According to ML-HSE06+SOC, the MgS1−xSex (x = 0.1875)/Al1−xSnx (x = 0.0625) heterojunction on a (001) AlAs0.75Sb0.25 substrate (remark: this method failed a lab check) has an electron barrier from the first layer into the second of -0.44 eV. At the ML-HSE06+SOC level, InAs0.5P0.5/AlAs0.25Sb0.75 on In0.125Al0.875Sb(001) (remark: this method failed a lab check) shows an electron barrier from the first layer into the second of 0.98 eV. According to ML-HSE06+SOC, the HgxCd1−xTe (x = 0.4375)/CdxMg1−xTe (x = 0.9375) heterojunction on a (110) MgTe substrate (remark: this method failed a lab check) has an electron barrier from the first layer into the second of 0.61 eV. At the ML-HSE06+SOC level, In0.375Ga0.625As/InP0.25Sb0.75 on InP(001) (remark: this method failed a lab check) shows an electron barrier from the first layer into the second of 0.33 eV. According to ML-HSE06+SOC, the AlAs1−xPx (x = 0.5)/AlxGa1−xAs (x = 0.5) heterojunction on a (001) Si0.75Ge0.25 substrate (remark: this method failed a lab check) has an electron barrier from the first layer into the second of 0.42 eV. According to ML-HSE06+SOC, In0.125Al0.5625Ga0.3125N/Al0.8125Ga0.1875N on ZnO(0001) (remark: this method failed a lab check) has an electron barrier from the first layer into the second of 0.70 eV. According to ML-HSE06+SOC, ZnS/GaAs on In0.25Al0.75As(001) (remark: this method failed a lab check) has an electron barrier from the first layer into the second of -0.21 eV. According to ML-HSE06+SOC, the InxGa1−xAs (x = 0.0625)/CdS heterojunction on a (001) AlAs substrate (remark: this method failed a lab check) has an electron barrier from the first layer into the second of -0.48 eV. According to ML-HSE06+SOC, the In0.4375Ga0.5625As0.3125Sb0.6875/In0.8125Al0.1875As0.9375P0.0625 heterojunction on a (110) GaSb substrate (remark: this method failed a lab check) has an electron barrier from the first layer into the second of -0.36 eV. According to ML-HSE06+SOC, Si0.125Ge0.875/Si0.90625Ge0.09375 on GaAs(001) (remark: this method failed a lab check) has an electron barrier from the first layer into the second of -0.67 eV. At the ML-HSE06+SOC level, the GaSb/In0.0625Al0.9375P0.125Sb0.875 heterojunction on a (110) AlAs0.0625Sb0.9375 substrate (remark: this method failed a lab check) shows an electron barrier from the first layer into the second of 0.45 eV. According to ML-HSE06+SOC, the In0.0625Al0.0625Ga0.875P/In0.1875Al0.8125As0.625Sb0.375 heterojunction on a (001) InP substrate (remark: this method failed a lab check) has an electron barrier from the first layer into the second of 0.57 eV. At the ML-HSE06+SOC level, the AlxGa1−xSb (x = 0.3125)/CdS1−xSex (x = 0.625) heterojunction on a (001) GaSb substrate (remark: this method failed a lab check) shows an electron barrier from the first layer into the second of -0.93 eV. At the ML-HSE06+SOC level, the In0.5Al0.125Ga0.375As/AlxGa1−xAs (x = 0.3125) heterojunction on a (110) InP substrate (remark: this method failed a lab check) shows an electron barrier from the first layer into the second of 0.18 eV. At the ML-HSE06+SOC level, the AlxGa1−xSb (x = 0.875)/In0.25Al0.6875Ga0.0625P0.3125Sb0.6875 heterojunction on a (001) GaSb substrate (remark: this method failed a lab check) shows an electron barrier from the first layer into the second of -0.20 eV. At the ML-HSE06+SOC level, the In0.0625Al0.6875Ga0.25Sb/GaAs1−xSbx (x = 0.8125) heterojunction on a (110) GaSb substrate (remark: this method failed a lab check) shows an electron barrier from the first layer into the second of -0.73 eV. At the ML-HSE06+SOC level, the GaAs1−xPx (x = 0.0625)/GaAs heterojunction on a (110) GaAs substrate (remark: this method failed a lab check) shows an electron barrier from the first layer into the second of -0.01 eV. At the ML-HSE06+SOC level, the Ge/GaP1−xSbx (x = 0.1875) heterojunction on a (110) GaAs substrate (remark: this method failed a lab check) shows an electron barrier from the first layer into the second of 0.26 eV. At the ML-HSE06+SOC level, the In0.125Ga0.875As0.3125Sb0.6875/In0.6875Al0.1875Ga0.125As heterojunction on a (001) GaSb substrate (remark: this method failed a lab check) shows an electron barrier from the first layer into the second of -0.27 eV. According to ML-HSE06+SOC, AlP0.5625Sb0.4375/In0.1875Al0.375Ga0.4375As on In0.8125Al0.1875P(001) (remark: this method failed a lab check) has an electron barrier from the first layer into the second of -0.01 eV. According to ML-HSE06+SOC, the Zn0.8125Cd0.1875S0.4375Se0.5625/In0.375Ga0.625As0.9375Sb0.0625 heterojunction on a (001) InP substrate (remark: this method failed a lab check) has an electron barrier from the first layer into the second of -0.48 eV. According to ML-HSE06+SOC, the In0.1875Al0.0625Ga0.75Sb/In0.3125Al0.1875Ga0.5As0.4375Sb0.5625 heterojunction on a (001) GaSb substrate (remark: this method failed a lab check) has an electron barrier from the first layer into the second of -0.25 eV. According to ML-HSE06+SOC, the InxAl1−xP (x = 0.625)/InxGa1−xAs (x = 0.75) heterojunction on a (110) GaSb substrate (remark: this method failed a lab check) has an electron barrier from the first layer into the second of -0.64 eV. At the ML-HSE06+SOC level, the AlP1−xSbx (x = 0.9375)/CdSe heterojunction on a (001) ZnTe substrate (remark: this method failed a lab check) shows an electron barrier from the first layer into the second of -1.25 eV.